The numbers that follow are not calculations or measurements: all are machine-learned estimates of what the specified method would give. Some random noise has been added.

Method: ML-predicted HSE06; property: total cluster binding energy; structure: the vacancy-centred C2SV cluster in germanium (remark: all defects neutral); value: 2.66 eV.
The short answer is that the ML-predicted HSE06 pairing energy (isolated neutral defects minus neutral pair, positive if bound) for an extra Fe atom on the monolayer and an added Pd atom on top of the layer side by side in monolayer MoSe2 is about 1.0 eV.
The table lists the ML-predicted r2SCAN segregation energy (negative when the best interface site is more stable than a site inside the semiconductor) for the ZrMo2/Si(001) heterointerface hosting the Fe interstitial (remark: an idealized interface) as about -2.3 eV.
If ML-predicted HSE06 is used for an interstitial Al atom next to the Zn-on-Ge substitution in GeO2 (P42/mnm), the resulting complex binding energy (sum of the two neutral formation energies minus that of the neutral pair) is 5.8 eV.
Note on a complex of an extra Fe atom between lattice sites and a vacant Zn site at nearest-neighbour separation in ZnS (F-43m) (remark: all defects neutral): defect-defect binding energy with ML-predicted HSE06 is 5.6 eV.
We consider the S-on-Si substitution sitting between the Au2Ga film and the Si(001) surface (remark: an idealized interface), for which the ML-predicted r2SCAN segregation energy (final minus initial energy as the dopant leaves the semiconductor interior for the best interface site) is -2.0 eV.
The ML-predicted r2SCAN number for the bulk-to-interface segregation energy of the Zn_i defect at the interface between VGe2 and Si(110) (remark: an idealized interface) is about -2.2 eV.
According to ML-predicted r2SCAN, the segregation energy per dopant atom for the N_i defect where PtGa2 meets Si(111) (remark: an idealized interface) equals -1.2 eV.
ML-predicted HSE06 puts the binding energy (neutral pair relative to its separate neutral parts, positive if bound) for the nearest-neighbour pair of a vacant Sc site and Ba substituting for Sc in bixbyite Sc2O3 at about 0.07 eV.
Question: For Pt(111) on tetragonal zirconia-type ZrO2(001) with H at 10.3 atoms per nm² between them (remark: not checked against measurements), what is the relaxed work of separation (cost per unit area of detaching the film, with the impurity on the more favourable face) in ML-predicted r2SCAN? Answer: 0.0 J/m².
ML-predicted r2SCAN puts the minimum segregation energy (interface minus semiconductor interior, at the most favourable site) for the Ga-on-Si substitution at the interface between Ru2Si (Co2Si type) and SiGe(110) (remark: an idealized interface) at -1.1 eV.
If ML-predicted r2SCAN is used for the TiRh3 (relaxed from COD 1537861)/Si(001) heterointerface hosting the W interstitial (remark: an idealized interface), the resulting segregation energy (minimum dopant energy over interface sites minus its energy within the semiconductor) is -2.6 eV.
Question: For β-Si3N4 with Pd at an interstitial site sitting right next to one Au atom in place of a host Si atom, what is the pair binding strength (energy by which the neutral pair lies below its separate neutral constituents) in ML-predicted HSE06? Answer: 4.6 eV.
If you need the pair binding strength (energy by which the neutral pair lies below its separate neutral constituents) for P substituting for Ge adjacent to a single Ni atom replacing Ge in SiGe, ordered as zinc blende (the real alloy is random), ML-predicted HSE06 gives 1.34 eV.
In ML-predicted HSE06, the total binding energy (neutral cluster relative to all its separate neutral parts, positive if bound) associated with a vacancy with three Te and one Se on neighbouring lattice sites in germanium is 8.9 eV.
